Machine-learning estimates, not calculations

Within ML-predicted DFT-HSE06, Ge incorporated on the C sublattice neighboring interstitial Mn in 3C-CSi (remark: shallow levels aren't counted) is found to have a transition level above valence band (+1/0) of 1.91 eV. Li incorporated on the Hf sublattice neighboring Si incorporated on the O sublattice in polar orthorhombic HfO2 in Pca2_1 was studied in ML-DFT-HSE06 (remark: shallow levels aren't counted), where its transition level above valence band (-4/-5) equals 4.3 eV. La incorporated on the Zr sublattice neighboring interstitial Fe in monoclinic O2Zr was studied in surrogate DFT-HSE06 (remark: shallow levels aren't counted), where its transition level above valence band (+2/+1) equals 1.85 eV. Within ML-DFT-HSE06, C on Al's site next to N on Al's site in wurtzite AlN in P63mc (remark: shallow levels aren't counted) is found to have a transition level above valence band (0/-1) of 3.11 eV. B incorporated on the Y sublattice neighboring B incorporated on the Y sublattice in C-type O3Y2 was studied in surrogate DFT-HSE06 (remark: shallow levels aren't counted), where its transition level above valence band (+1/0) equals 1.36 eV. Within estimated DFT-HSE06, Be on Ga's site next to Ni on Ga's site in wurtzite GaN in P63mc (remark: shallow levels aren't counted) is found to have a transition level above valence band (0/-1) of 0.71 eV. Within ML-predicted DFT-HSE06, Be on Si's site next to Lu on Si's site in β-Si3N4 in P63/m (remark: shallow levels aren't counted) is found to have a transition level above valence band (-1/-2) of 1.77 eV. Ge incorporated on the Al sublattice neighboring Te incorporated on the O sublattice in sapphire (Al2O3) was studied in estimated DFT-HSE06 (remark: shallow levels aren't counted), where its transition level above valence band (+5/+4) equals 0.08 eV. Within ML-predicted DFT-HSE06, Mg incorporated on the Ge sublattice neighboring Sr incorporated on the Ge sublattice in α-quartz GeO2 (remark: shallow levels aren't counted) is found to have a transition level above valence band (0/-1) of 2.71 eV. Ba incorporated on the B sublattice neighboring Sc incorporated on the B sublattice in h-BN in P6_3/mmc was studied in ML-predicted DFT-HSE06 (remark: shallow levels aren't counted), where its transition level above valence band (+1/0) equals 1.84 eV. Ca incorporated on the La sublattice neighboring Zr incorporated on the La sublattice in rhombohedral perovskite AlLaO3 was studied in ML-DFT-HSE06 (remark: shallow levels aren't counted), where its transition level above valence band (0/-1) equals 4.9 eV. La on Zr's site next to Sb on Hf's site in HfZrO4 in Pc (an ordered alloy) was studied in ML-DFT-HSE06 (remark: shallow levels aren't counted), where its transition level above valence band (0/-2) equals 4.06 eV. The F–vacancy pair in diamond (C) was studied in ML-estimated DFT-HSE06 (remark: shallow levels aren't counted), where its transition level above valence band (-2/-3) equals 5.27 eV.